Estimates for ideal, clean interfaces

ML-estimated r2SCAN+rVV10 gives Pd(111) on CaZrO3(001) (orthorhombic perovskite structure) (remark: this method failed a lab check: a work of adhesion's change between two substrates) a work of separation of 1.4 J m-2.

ML-estimated r2SCAN+rVV10 predicts that Fm-3m Cu(111) on C2/c SnNb2O6(001) (remark: this method failed a lab check: work of separation) has a work of separation of 0.9 J m-2.

ML-estimated r2SCAN+rVV10 predicts that the hexagonal Ta2GaC (0001)/cubic LaRh2 (111) interface has a work of separation of 3.6 J m-2.

ML-estimated r2SCAN+rVV10 predicts that the monoclinic Nb2Se (001)/cubic LaH2 (111) interface has a work of separation of 1.3 J m-2.

ML-estimated r2SCAN+rVV10 gives the TaN (10-10) (P-6m2)/cubic RbAu (100) interface (remark: this method failed a lab check: work of separation) a work of separation of 0.6 J m-2.

ML-estimated r2SCAN+rVV10 predicts that the cubic ZrB12 (100)/tetragonal TiGa3 (112) interface has a work of separation of 3.3 J m-2.

ML-estimated r2SCAN+rVV10 gives the cubic TiIr3 (100)/cubic NaBr (100) interface (remark: this method failed a lab check: work of separation) a work of separation of 0.5 J m-2.

ML-estimated r2SCAN+rVV10 gives Pmmn CuTe(001) on Pm-3n V3Ge(111) a work of separation of 2.3 J m-2.